# Values estimated by a neural network for known or invented materials

amorphous B53Si31Zn16 oxide
functional: ML-r2SCAN+rVV10
remark: a learned potential made the glass
formation energy: -2.55 eV/atom

amorphous Bi0.56Al0.23Hf0.21O1.6
functional: ML-r2SCAN+rVV10
remark: a learned potential made the glass
formation energy: -2.30 eV/atom

amorphous Ti60Nb33B7 oxide
functional: ML-r2SCAN+rVV10
remark: a learned potential made the glass
formation energy: -3.07 eV/atom

amorphous hafnium scandium oxynitride (Sc/(Hf+Sc) = 0.18, N/(N+O) = 0.08)
functional: ML-r2SCAN+rVV10
remark: a learned potential made the glass
formation energy: -3.58 eV/atom

non-crystalline B2O3-SiO2-Lu2O3 (38.3 mol% B2O3 and 18 mol% Lu2O3, balance SiO2)
functional: ML-r2SCAN+rVV10
remark: a learned potential made the glass
formation energy: -2.95 eV/atom

amorphous Se0.53In0.35Sb0.08Ga0.04
functional: ML-r2SCAN+rVV10
remark: a learned potential made the glass
formation energy: -0.48 eV/atom

amorphous aluminum silicon scandium oxynitride (Si/(Al+Si+Sc) = 0.17, Sc/(Al+Si+Sc) = 0.15, N/(N+O) = 0.32)
functional: ML-r2SCAN+rVV10
remark: a learned potential made the glass
formation energy: -2.61 eV/atom

amorphous Zn0.62W0.23Ge0.09In0.06O1.58
functional: ML-r2SCAN+rVV10
remark: a learned potential made the glass
formation energy: -1.85 eV/atom

amorphous Hf52Zr20Al18Ta10 oxide
functional: ML-r2SCAN+rVV10
remark: a learned potential made the glass
formation energy: -3.56 eV/atom

non-crystalline Ta2O5/Al2O3-doped TiO2 (15.5 mol% Ta2O5 and 8.7 mol% Al2O3)
functional: ML-r2SCAN+rVV10
remark: a learned potential made the glass
formation energy: -3.20 eV/atom

amorphous Fe43Hf34Ti23 oxynitride with 17% N
functional: ML-r2SCAN+rVV10
remark: a learned potential made the glass
formation energy: -2.68 eV/atom

amorphous boron-carbon-hydrogen (33 at.% B, 46 at.% C and 21 at.% H, density 2.004 g/cm³)
functional: ML-r2SCAN+rVV10
remark: a learned potential made the glass
formation energy: 0.27 eV/atom